Surrogate-model predictions

{"formula": "monoclinic TiO (201) deposited on cubic ScS (100)", "xc": "ML-r2SCAN+rVV10", "ideal work of separation [J m-2]": 1.16}
{"formula": "tetragonal MnIr (110) deposited on body-centered cubic K (100)", "xc": "ML-r2SCAN+rVV10", "ideal work of separation [J m-2]": 1.3}
{"formula": "CuAu-I-type MnPt (001) deposited on rhombohedral MoS2 (0001)", "xc": "ML-r2SCAN+rVV10", "remark": "this method failed a lab check: work of separation", "ideal work of separation [J m-2]": 1.45}
{"formula": "inverse perovskite Ti3AlN (110) deposited on cubic MgAl2O4 (100)", "xc": "ML-r2SCAN+rVV10", "remark": "this method failed a lab check: work of separation", "ideal work of separation [J m-2]": 3.32}
{"formula": "hexagonal YGa2 (0001) deposited on cubic Yb (100)", "xc": "ML-r2SCAN+rVV10", "ideal work of separation [J m-2]": 2.22}
{"formula": "Pm-3m ScPd3(111) on P-3m1 CaMg2Sb2(0001)", "xc": "ML-r2SCAN+rVV10", "remark": "this method failed a lab check: work of separation", "ideal work of separation [J m-2]": 1.76}
{"formula": "tetragonal Ta2B (001) deposited on cubic ScPd3 (100)", "xc": "ML-r2SCAN+rVV10", "ideal work of separation [J m-2]": 4.85}
{"formula": "β-Ta2N (0001) deposited on trigonal ZrSe2 (0001)", "xc": "ML-r2SCAN+rVV10", "remark": "this method failed a lab check: work of separation", "ideal work of separation [J m-2]": 1.98}
{"formula": "tetragonal InGaAs2 (112) [zincblende (110)] deposited on rhombohedral LiCoO2 (10-14)", "xc": "ML-r2SCAN+rVV10", "ideal work of separation [J m-2]": 0.93}
{"formula": "rhombohedral Zr3O (11-23) deposited on cubic ErSb (100)", "xc": "ML-r2SCAN+rVV10", "ideal work of separation [J m-2]": 2.39}
{"formula": "TaSi2 (0001)/Cr (110) interface", "xc": "ML-r2SCAN+rVV10", "remark": "this method has passed no lab check, and failed one on pairs that react", "ideal work of separation [J m-2]": 4.59}
{"formula": "I4/mmm HfH2(101) on P21 HfZrO4(001) [ferroelectric hafnia (100)]", "xc": "ML-r2SCAN+rVV10", "remark": "this method failed a lab check: work of separation", "ideal work of separation [J m-2]": 1.75}
{"formula": "CsCl-type YAg (100) deposited on hexagonal WSe2 (0001)", "xc": "ML-r2SCAN+rVV10", "remark": "this method failed a lab check: work of separation", "ideal work of separation [J m-2]": 1.3}
{"formula": "trigonal Ho2O2Se (0001) deposited on rhombohedral MoS2 (0001)", "xc": "ML-r2SCAN+rVV10", "ideal work of separation [J m-2]": 0.38}
{"formula": "hexagonal Ti3Se4 (10-10) deposited on monoclinic CuAl (11-2)", "xc": "ML-r2SCAN+rVV10", "ideal work of separation [J m-2]": 1.46}
{"formula": "Fm-3m PbTe(110) on Cc Cu2SiS3(010)", "xc": "ML-r2SCAN+rVV10", "ideal work of separation [J m-2]": 0.46}
{"formula": "P4/mmm FePt(101) on Cmcm ScGe2(001)", "xc": "ML-r2SCAN+rVV10", "ideal work of separation [J m-2]": 2.89}
{"formula": "hexagonal InGaO3 (10-10) deposited on cubic SrZrO3 (100)", "xc": "ML-r2SCAN+rVV10", "ideal work of separation [J m-2]": 1.4}
{"formula": "P-4m2 InGaAs2(001) [zincblende (100)] on F-43m InAs(100)", "xc": "ML-r2SCAN+rVV10", "ideal work of separation [J m-2]": 2.03}
{"formula": "MAX-phase Ti2GaN (0001) deposited on C49 HfGe2 (010)", "xc": "ML-r2SCAN+rVV10", "ideal work of separation [J m-2]": 4.64}
{"formula": "Ga(010) on B-ended YB2(0001) (aluminium diboride structure)", "xc": "ML-r2SCAN+rVV10", "remark": "this method has passed no lab check, and failed one on pairs that react", "ideal work of separation [J m-2]": 3.22}
{"formula": "cubic LaMg (100) deposited on cubic Rb2Se (110)", "xc": "ML-r2SCAN+rVV10", "remark": "this method failed a lab check: work of separation", "ideal work of separation [J m-2]": 0.61}
{"formula": "cubic Laves phase MgCu2 (110) deposited on cubic LiBr (100)", "xc": "ML-r2SCAN+rVV10", "remark": "this method failed a lab check: work of separation", "ideal work of separation [J m-2]": 0.53}
{"formula": "D019 Ti3Al (0001) deposited on hexagonal LaZn5 (11-21)", "xc": "ML-r2SCAN+rVV10", "ideal work of separation [J m-2]": 3.03}
{"formula": "trigonal Ni2In3 (01-11) deposited on orthorhombic Hf3AlN (010)", "xc": "ML-r2SCAN+rVV10", "ideal work of separation [J m-2]": 3.3}
{"formula": "orthorhombic VB (010) deposited on cubic ScPd3 (111)", "xc": "ML-r2SCAN+rVV10", "ideal work of separation [J m-2]": 3.76}
{"formula": "trigonal Ta2C (10-10) deposited on orthorhombic PtGe2 (101)", "xc": "ML-r2SCAN+rVV10", "ideal work of separation [J m-2]": 4.04}
{"formula": "Pm-3m VIr3(110) on F-43m ThNiSn(110)", "xc": "ML-r2SCAN+rVV10", "remark": "this method failed a lab check: work of separation", "ideal work of separation [J m-2]": 4.11}
{"formula": "B2 LiTl (100) deposited on cubic Sc4C3 (110)", "xc": "ML-r2SCAN+rVV10", "remark": "this method failed a lab check: work of separation", "ideal work of separation [J m-2]": 1.63}
{"formula": "hexagonal Ta4AlC3 (0001) deposited on 6H SiC (0001)B", "xc": "ML-r2SCAN+rVV10", "remark": "this method failed a lab check: work of separation", "ideal work of separation [J m-2]": 5.4}
{"formula": "tetragonal Mo2N (101) deposited on cubic LaMg (111)", "xc": "ML-r2SCAN+rVV10", "ideal work of separation [J m-2]": 3.19}
{"formula": "body-centered cubic W (110) deposited on hexagonal YSi2 (11-20)", "xc": "ML-r2SCAN+rVV10", "ideal work of separation [J m-2]": 3.46}